Estimates for ideal, clean interfaces

SiSe2(110) [Ibam] grown on ZnGeAs2(100) [I-42d] was studied in surrogate r²SCAN+rVV10, where its interfacial work of separation equals 0.2 J m-2.